Sc₃Ag₃As₄ (scandium silver arsenide) (I-43d, No. 220) was studied in ML-r2SCAN, where its predicted band gap Eg equals 0.9 eV.
the interface between TiZn₃ and GaN (0001) was studied in ML-r2SCAN with HSE06 band edges (remark: this method failed a lab check), where its barrier height ΦBn equals 0.4 eV.
Within ML-r2SCAN+U, the (201) facet of beryllium chromite (P4₂/mbc, No. 135) is found to have an ionization potential of 5.3 eV.
The (100) facet of Cr₂₈GeIr₆Ru₇ (P-1, No. 2) was studied in ML-r2SCAN, where its surface energy equals 2.4 J/m^2.
Within an ML model of the study of a defect (r2SCAN, against HSE06's band edges), a boron substitutional (BGe) in germanium (Fd-3m, No. 227) (remark: further charges may be stable) is found to have an E_form (mid-gap Fermi level, growth conditions favoring the defect) of 0.9 eV.
Within ML-r2SCAN+rVV10, TiN (001) on top of X2 oxyorthosilicate-type Y₂SiO₅ (−111) (remark: this method failed a lab check) is found to have a work of separation (WoS) of 1.2 J/m^2.
A dilute La solute in Si (I41/amd) was studied in ML-r2SCAN, where its heat of solution with respect to the pure elemental solute equals 1.2 eV.
Cd₄In₉Pt₇SrTi₉ (Cmm2, No. 35) was studied in ML-r2SCAN, where its formation energy from the elements equals -0.6 eV/atom.
Cs₃RbAg₂P₂ (cesium rubidium silver phosphide) (Pm, No. 6) was studied in ML-r2SCAN+rVV10, where its isotope-pure κph at T = 300 K, averaged over directions (BTE, r2SCAN) equals 0.7 W/m-K.
Within ML-HSE06, CuTa3O8 (Pmma) is found to have a predicted band gap Eg of 2.1 eV.
The (110) facet of CaGaLaSe₄ (calcium gallium lanthanum selenide) (Ama2, No. 40) was studied in ML-r2SCAN+rVV10, where its ionization potential equals 6.2 eV.
Within ML-r2SCAN+rVV10, double-layer CoAlP₂Se₆ (remark: this method failed a lab check) is found to have an interlayer separation energy of 0.27 J/m^2.
Os(0001) on Cu2O(111) (cuprite structure) was studied in ML-r2SCAN+rVV10 with HSE06 band edges, where its barrier height ΦBn equals 1.1 eV.
Within ML-r2SCAN+rVV10, I4/mmm In(101) on F-43m AlSb(110) (remark: this method failed a lab check) is found to have a work of interfacial separation of 0.7 J/m^2.
the interface between TiGa₃ and Ge (110) was studied in ML-r2SCAN, where its specific interface energy γi equals 1.0 J/m^2.
KAgZrCl6 (P-31c) was studied in ML-r2SCAN+rVV10, where its mh equals 19 m_e.
Within ML-r2SCAN+rVV10, P21/c ZrO2(110) on Cmcm SnSe(010) (remark: this method failed a lab check) is found to have a work of interfacial separation of 0.7 J/m^2.
Within ML-HSE06, a phosphorus substitutional on sulfur (PS) in lithium disulfide (I4/mmm, No. 139) (remark: further charges may be stable) is found to have a (+1/0) thermodynamic transition level above the valence band edge of 0.5 eV.
Within ML-HSE06, Ba₇O₂₄Si₈Sr (P2₁/c, No. 14) is found to have a predicted band gap Eg of 6.3 eV.
Within ML-r2SCAN, the (31-3) surface of Fe5O8 (Cm) is found to have a workfunction of 5.8 eV.
Within ML-HSE06 + spin-orbit coupling, an In₀.₈₇₅Al₀.₁₂₅As₀.₈₇₅P₀.₁₂₅/In₀.₃₁₂₅Ga₀.₆₈₇₅As₀.₅P₀.₅ heterostructure, coherently strained to (001)-oriented GaSb (remark: this method failed a lab check) is found to have an electron barrier from In₀.₈₇₅Al₀.₁₂₅As₀.₈₇₅P₀.₁₂₅ into In₀.₃₁₂₅Ga₀.₆₈₇₅As₀.₅P₀.₅ of 0.1 eV.
Si₀.₈₉Y₀.₀₈La₀.₀₃O₁.₂₃N₀.₄₈ glass was studied in an ML model of a learned potential, where its mass density equals 2.9 g cm⁻³.
Within ML-r2SCAN, Sc in dilute solid solution in fcc palladium is found to have a heat of solution with respect to the pure elemental solute of -3.7 eV.
Within ML-r2SCAN with HSE06 band edges, Ni on Mg's site in LaMg2NbN4 (Pmn21) (remark: further charges may be stable) is found to have a (0/-1) thermodynamic transition level above the valence band edge of 2.5 eV.